Values estimated by a neural network for real and hypothetical materials (not simulated directly).

Formula  Symmetry  Functional  Remark  Result
Na$_{5}$SrTaP$_{4}$  Cc, #9  ML-r²SCAN  -  conduction-band effective mass 1.22 m_0
amorphous Al79Sb9Mg7Ti5 oxide  -  ML-r²SCAN  a learned potential made the glass  formation energy per atom (ΔE$_{f}$) -2.97 eV per atom